{"formula": "VFe2Co3Ir4Pd2", "sg": "Imm2, orthorhombic", "xc": "ML-r²SCAN", "mean interband ε″ (800–2500 nm)": 65.5}
{"formula": "K2YF5", "sg": "Pnma, orthorhombic", "xc": "ML-r²SCAN", "phonon contribution to the Helmholtz free energy (T = 100 K) [meV atom⁻¹]": 37.4}